ML estimates for possibly hypothetical materials

- MgSnP2 in I-42d: ML-DFT (r2SCAN) directionally averaged lattice thermal conductivity κ_l at 300 K for a monoisotopic composition (Peierls–Boltzmann equation, r2SCAN) 21 W/(m·K)
- NiSO4·H2O in C2/c, at 300 K: ML-r²SCAN+U phonon thermal conductivity of the isotopically pure crystal 4 W/(m·K)
- LaTmP2S2 in Pnma, at 300 K: ML-r²SCAN+rVV10 phonon thermal conductivity of the isotopically pure crystal 5 W/(m·K)
- Mg2O12Sc6Zn in Pca21, at 300 K: ML-r²SCAN+U phonon thermal conductivity of the isotopically pure crystal 6 W/(m·K)
- Hf3O8Ti in P-1: ML-DFT (r2SCAN) directionally averaged lattice thermal conductivity κ_l at 300 K for a monoisotopic composition (Peierls–Boltzmann equation, r2SCAN) 5 W/(m·K)
- AgF6Li in P-31c, temperature: 300: ML-r²SCAN+rVV10 directionally averaged lattice thermal conductivity κ_l at 300 K for a monoisotopic composition (Peierls–Boltzmann equation, r2SCAN) 2.3 W/(m·K)
- NiSe3Si in C2/m, at 300 K: ML-r²SCAN+rVV10 phonon thermal conductivity of the isotopically pure crystal 11 W/(m·K)
- Li2Mg2SiTe in R-3m: ML-DFT (r2SCAN) directionally averaged lattice thermal conductivity κ_l at 300 K for a monoisotopic composition (Peierls–Boltzmann equation, r2SCAN) 3 W/(m·K)
- Ga6SeO12 in C2/m: ML-DFT (r2SCAN) directionally averaged lattice thermal conductivity κ_l at 300 K for a monoisotopic composition (Peierls–Boltzmann equation, r2SCAN) 9 W/(m·K)
- MgGa2SnP4 in P-1: ML-r²SCAN+rVV10 directionally averaged lattice thermal conductivity κ_l at 300 K for a monoisotopic composition (Peierls–Boltzmann equation, r2SCAN) 25 W/(m·K)
- CdCs2Ga2Mg2Se9 in Cc, at 300 K: ML-r²SCAN+rVV10 phonon thermal conductivity of the isotopically pure crystal 0.4 W/(m·K)
- NaS3TcV in P-1, temperature: 300: ML-DFT (r2SCAN) directionally averaged lattice thermal conductivity κ_l at 300 K for a monoisotopic composition (Peierls–Boltzmann equation, r2SCAN) 3.1 W/(m·K)
- BeCsSb in P4/nmm, at 300 K: ML-r²SCAN+rVV10 phonon thermal conductivity of the isotopically pure crystal 3.2 W/(m·K)
- Ba4Te2O7 in Cmce, at 300 K: ML-r²SCAN+U phonon thermal conductivity of the isotopically pure crystal 0.8 W/(m·K)
- EuO2Rb in R-3m, at 300 K: ML-r²SCAN+U phonon thermal conductivity of the isotopically pure crystal 7 W/(m·K)
- InPRbSb3 in P21/m: ML-DFT (r2SCAN) directionally averaged lattice thermal conductivity κ_l at 300 K for a monoisotopic composition (Peierls–Boltzmann equation, r2SCAN) 1.7 W/(m·K)
- Bi2In4S5Te10 in P-1: ML-DFT (r2SCAN) directionally averaged lattice thermal conductivity κ_l at 300 K for a monoisotopic composition (Peierls–Boltzmann equation, r2SCAN) 0.7 W/(m·K)
- Na2Te2O7 in P-1: ML-DFT (r2SCAN) directionally averaged lattice thermal conductivity κ_l at 300 K for a monoisotopic composition (Peierls–Boltzmann equation, r2SCAN) 2.2 W/(m·K)
- Cs6O6U in R-3m: ML-DFT (r2SCAN) directionally averaged lattice thermal conductivity κ_l at 300 K for a monoisotopic composition (Peierls–Boltzmann equation, r2SCAN) 0.9 W/(m·K)
- actinium oxychloride (AcOCl) in R-3, at 300 K: ML-DFT (r2SCAN) phonon thermal conductivity of the isotopically pure crystal 5 W/(m·K)
- O6Se4W5 in R3m, temperature: 300: ML-r²SCAN+D4 directionally averaged lattice thermal conductivity κ_l at 300 K for a monoisotopic composition (Peierls–Boltzmann equation, r2SCAN) 47 W/(m·K)
- CaLu4NaO8Rb in P-1, at 300 K: ML-DFT (r2SCAN) phonon thermal conductivity of the isotopically pure crystal 5 W/(m·K)
- NaAc(SO4)2 in P-1, temperature: 300: ML-DFT (r2SCAN) directionally averaged lattice thermal conductivity κ_l at 300 K for a monoisotopic composition (Peierls–Boltzmann equation, r2SCAN) 1.1 W/(m·K)
- NaLiCa2B2S6 in P21/c, temperature: 300: ML-DFT (r2SCAN) directionally averaged lattice thermal conductivity κ_l at 300 K for a monoisotopic composition (Peierls–Boltzmann equation, r2SCAN) 0.9 W/(m·K)